Cl in an hcp Co matrix (T = 800 K); ML-r2SCAN meta-GGA; free energy of segregation to grain boundaries -1.09 eV
solid solution of mercury in copper at a temperature of 400 K; ML-r2SCAN meta-GGA; free energy of segregation to grain boundaries -0.55 eV
solid solution of manganese in silver at a temperature of 600 K; ML-r2SCAN meta-GGA; free energy of segregation to grain boundaries -0.01 eV
solid solution of platinum in rhodium at a temperature of 850 K; ML-r2SCAN meta-GGA; free energy of segregation to grain boundaries -0.21 eV